Estimated by a model fitted to DFT

ML-estimated HSE06 gives a Cd–Y defect pair (Cd_Hf–Y_Hf) in m-hafnium(IV) oxide a binding energy (positive if they attract) (between neutral defects) of 0.84 eV.
surrogate HSE06 predicts that a B–C defect pair (B_Al–C_Al) in α-aluminum(III) oxide has a binding energy (positive if they attract) (Fermi level at mid-gap) of 0.98 eV.
ML-predicted HSE06 predicts that a P–vacancy defect pair (P_Si–V_C) in zinc-blende carborundum has a binding energy (positive if they attract) (P_Si(+1) + v_C(0) + e⁻ → P_Si–v_C(0)) of 1.38 eV.
ML-predicted HSE06 predicts that a Fe–Sr defect pair (Fe_Ga–Sr_Ga) in β-gallium sesquioxide has a binding energy (positive if they attract) (Fe_Ga(0) + Sr_Ga(0) → Fe_Ga–Sr_Ga(0)) of 0.52 eV.
ML-predicted HSE06 predicts that Fe at the Ga position paired with interstitial vanadium in gallium mononitride has a binding energy (positive if they attract) (Fe_Ga(0) + vanadium_i(+3) → Fe_Ga–vanadium_i(+3)) of 0.18 eV.